{"compound": "(10-110) ordered Hf0.2Ti0.8C surface", "space_group": "R-3m", "method": "an ML model of the study of adsorption in HSE06+D4 (starting from r2SCAN's structures)", "adsorption energy of H2O by HSE06+D4 [eV]": -0.64}
{"compound": "(111) beta-rubidium oxalate surface", "system": "from the bulk band edges", "method": "ML-DFT-r2SCAN", "ionization potential [eV]": 5.33}
{"compound": "amorphous Se-Zn-S (19 at.% Zn and 12 at.% S, balance Se)", "method": "ML-r2SCAN+rVV10", "remark": "a learned potential made the glass", "formation energy [eV/atom]": -0.16}
{"compound": "bcc tantalum metal", "system": "isolated Cr solute atom", "method": "ML-DFT-r2SCAN", "heat of solution from its element [eV]": 0.47}
{"compound": "AuOF", "space_group": "R-3", "system": "cobalt at the gold position (CoAu)", "method": "ML-r2SCAN with HSE06 band edges", "remark": "further charges may be stable", "transition level above valence band (+1/0) [eV]": 0.72}
{"compound": "monolayer HfSe2 on Ir(111)", "method": "ML-r2SCAN+rVV10", "unrelaxed work of separation [J/m²]": 1.15}
{"compound": "magnesium chromium oxide (Mg3Cr2O9)", "space_group": "P-1", "method": "ML-r2SCAN and PBEsol+U", "static dielectric constant": 7.3}
{"compound": "strontium calcium gold fluoride (Sr2CaAu3F15)", "space_group": "C2/c", "method": "ML-DFT-r2SCAN", "mean electron effective mass [electron masses]": 10.7}
{"compound": "Al5VBi2B4O19", "space_group": "P-1", "method": "ML-DFT-r2SCAN", "mean electron effective mass [electron masses]": 11.1}
{"compound": "tungsten beryllium boride (W3Be4B4)", "space_group": "I213", "method": "ML-DFT-r2SCAN", "formation energy [eV per atom]": -0.13}
{"compound": "platinum sulfide (Pt3S)", "space_group": "Cmcm", "system": "neutral sulfur vacancy defect (VS), S-rich", "method": "ML-DFT-r2SCAN", "formation energy [eV]": 2.58}
{"compound": "cesium barium chloride (CsBa2Cl5)", "space_group": "C2/m", "system": "(001) surface plane", "method": "ML-r2SCAN+rVV10", "ionization potential [eV]": 6.46}
{"compound": "zinc molybdenum nitride (Zn3MoN4)", "space_group": "Ccc2", "method": "ML-DFT-HSE06", "estimated band gap [eV]": 2.96}
{"compound": "Ca2LaGe6SbTe12", "space_group": "P-1", "method": "ML-DFT-r2SCAN", "electronic permittivity by r2SCAN": 17.5}
{"compound": "titanium platinum oxide (TiPt3O8)", "space_group": "P-421m", "system": "platinum interstitial (Pt_i), in the growth that favours it most", "method": "ML-r2SCAN with HSE06 band edges", "remark": "further charges may be stable", "formation energy with Fermi level in mid gap [eV]": 4.11}
{"compound": "amorphous Ga11Ge8Te81", "method": "ML-r2SCAN+rVV10", "remark": "a learned potential made the glass", "Young's modulus [GPa]": 20.9}